Machine-learning estimates, not calculations

m-hafnium oxide, complex formed by S replacing O and B replacing Hf by ML-HSE06 hybrid DFT => pair binding energy for (B_Hf–S_O)^{•••••••} from B_Hf^{•} + S_O^{••••••} (isolated defects minus complex) 4.78 eV